Rough figures, taken from calculations and perturbed at random.

Q: What is the approximate r2SCAN+rVV10 with HSE06 band edges electron barrier for Co(0001) on GaN(10−10) (wurtzite structure)? A: about 0.7 eV.
For a system consisting of the interface between Ca2In and AlGaN2(10-10) (remark: this method failed its lab check), the approximate r2SCAN with HSE06 band edges electron barrier is about 2.27 eV.
What does approximate r2SCAN with HSE06 band edges give for the electron barrier of the interface between Hf2Cu and diamond(100) (remark: this method failed its lab check)? 4.27 eV.
Property: electron barrier; system: the TaN(110)/single-layer SnSe junction (remark: the sheet didn't stay whole; this method failed a lab check: a barrier's change between two contacts, against spectra); approximate r2SCAN+rVV10 with HSE06 band edges value: 0.4 eV.
[approximate r2SCAN+rVV10 with HSE06 band edges] The electron barrier for Pm-3m ThTe(100) on Fd-3m MgRh2O4(100) (remark: this method failed a lab check: a barrier's change between two metals on one substrate) is 0.2 eV.
In the case of YSi on InAlP2(001) (remark: this method failed a lab check: a barrier's change between two contacts on one III–V crystal; this method failed a lab check: a barrier's change between two nitrides or other such compounds on Si or Ge), the electron barrier from approximate r2SCAN with HSE06 band edges is about 0.53 eV.
According to approximate r2SCAN+rVV10 with HSE06 band edges, the electron barrier for P-3m1 TiSe2(0001) on R-3m LaSb5O12(10-11) (remark: this method failed a lab check: a barrier's change between two metals on one substrate) equals about 3.04 eV.
For the amorphous Dy0.6Al0.4O1.5/single-layer WS2 insulator-semiconductor interface (remark: a learned potential made the glass; this method failed its lab check; 4f levels left out), we find the approximate r2SCAN with hybrid band edges electron barrier to be 3.1 eV.
The approximate r2SCAN+rVV10 with HSE06 band edges value of the electron barrier for Ag(001) bonded to M′-fergusonite-type YTaO4(−111) is about 1.9 eV.
The table lists the approximate r2SCAN with HSE06 band edges electron barrier for the interface between Ti2Pd3 and CdSe(10-10) (remark: this method failed its lab check) as -0.23 eV.
Within approximate r2SCAN+rVV10 with HSE06 band edges, the electron barrier for monolayer SnSe on Pt3Sn(111) (remark: the sheet didn't stay whole; this method failed a lab check: a barrier's change between two contacts, against spectra) comes to about 0.94 eV.
Based on approximate r2SCAN+rVV10 with HSE06 band edges, the electron barrier for Cd(0001) on ZrO2(210) (polar orthorhombic hafnia structure) is estimated at 1.7 eV.
Question: For the 1T-TaS2/single-layer α-In2Se3 (octahedral In down) junction (remark: this method failed a lab check: a barrier's change between two contacts, against spectra), what is the electron barrier in approximate r2SCAN+rVV10 with HSE06 band edges? Answer: -0.2 eV.
In the case of a hexagonal SrPd5(10-10) contact on orthorhombic CaZrO3(010) (remark: this method failed a lab check: a barrier's change between two metals on one substrate), the electron barrier from approximate r2SCAN+rVV10 with HSE06 band edges is 1.52 eV.
